Machine-learning estimates, not calculations

[ML-predicted r²SCAN+rVV10] YCu5 (0001) covered by Cu2SnTe3 (010): work of separation (WoS) = 1.7 J m-2
[ML-predicted r²SCAN+rVV10] PtAl (111) covered by niobium arsenide (101): work of separation (WoS) = 3.01 J m-2
[ML-predicted r²SCAN+rVV10] aluminum (111) covered by magnesium diboride (10-10): work of separation (WoS) = 3.05 J m-2
[ML-predicted r²SCAN+rVV10] RuAl(110) on ZrSi(210) (FeB structure) (remark: this method has passed no lab check, and failed one on pairs that react): interfacial cleavage energy = 3.67 J m-2
[ML-predicted r²SCAN+rVV10] YNi2 (111) covered by Zr2Ni (110): work of separation (WoS) = 4.27 J m-2
[ML-predicted r²SCAN+rVV10] Fd-3m LiGa(110) on Fd-3m ScNi2(111): work of separation (WoS) = 2.8 J m-2
[ML-predicted r²SCAN+rVV10] P4/mmm TiAlN2(110) [rock salt (100)] on Im-3m W(110): work of separation (WoS) = 2.56 J m-2
[ML-predicted r²SCAN+rVV10] titanium digermanide (111) covered by LuMg (110): work of separation (WoS) = 2.65 J m-2
[ML-predicted r²SCAN+rVV10] ScPdSb (110) covered by silicon carbide (100) [F-43m]: work of separation (WoS) = 3.51 J m-2
[ML-predicted r²SCAN+rVV10] Pm-3m ScAl3(110) on P63/mmc Ta2GaC(0001): work of separation (WoS) = 3.65 J m-2
[ML-predicted r²SCAN+rVV10] holmium monotelluride (100) covered by CuAu3 (110): work of separation (WoS) = 1.96 J m-2
[ML-predicted r²SCAN+rVV10] Pmc21 AlInN2(110) [wurtzite (10-10)] on P63/mmc WS2(0001): work of separation (WoS) = 0.66 J m-2
[ML-predicted r²SCAN+rVV10] Ta2AlC (0001) covered by PrMg (100): work of separation (WoS) = 3.01 J m-2
[ML-predicted r²SCAN+rVV10] zinc metavanadate (10-1) covered by lanthanum fluorosulfide (001): work of separation (WoS) = 0.36 J m-2
[ML-predicted r²SCAN+rVV10] P-6m2 WN(0001) on Fd-3m MgAl2O4(111) (remark: this method failed a lab check: work of separation): work of separation (WoS) = 3.09 J m-2
[ML-predicted r²SCAN+rVV10] Hf2Ge (211) covered by copper (110): work of separation (WoS) = 3.27 J m-2
[ML-predicted r²SCAN+rVV10] R-3m B13C2(01-12) on Pm-3m SrTl(111): work of separation (WoS) = 2.36 J m-2
[ML-predicted r²SCAN+rVV10] copper germanide (100) covered by nickel monosilicide (011): work of separation (WoS) = 2.36 J m-2
[ML-predicted r²SCAN+rVV10] rhenium (0001)/silicon nitride (0001) (α-silicon nitride structure) stack (remark: this method failed its lab check): interfacial cleavage energy = 2.57 J m-2
[ML-predicted r²SCAN+rVV10] I4/mcm Ta2B(001) on Cmcm YGe3(010): work of separation (WoS) = 4.34 J m-2
[ML-predicted r²SCAN+rVV10] P63/mmc Pt2B(10-10) on Fm-3m SrS(100) (remark: this method failed a lab check: work of separation): work of separation (WoS) = 1.06 J m-2
[ML-predicted r²SCAN+rVV10] P21/c Ag2SiS3(001) on P4/nmm PrOI(001): work of separation (WoS) = 0.23 J m-2
[ML-predicted r²SCAN+rVV10] calcium (110) covered by trititanium aluminide (0001): work of separation (WoS) = 1.84 J m-2
[ML-predicted r²SCAN+rVV10] CaSnF6 (01-12) covered by rhodium silicide (111) (remark: this method failed a lab check: work of separation): work of separation (WoS) = 0.58 J m-2